1. Bi2OS2 (space group P4/nmm), O-site N (N_O), at the allowed chemical potentials that minimize its formation energy: ML-r2SCAN+rVV10 with HSE06 band edges (remark: further charges may be stable) formation energy at the VBM for charge state +2 2.2 eV
2. YTaGa2 intermetallic (space group P4/mmm): ML-r²SCAN Fermi-level DOS including spin-orbit effects 0.44 per eV per atom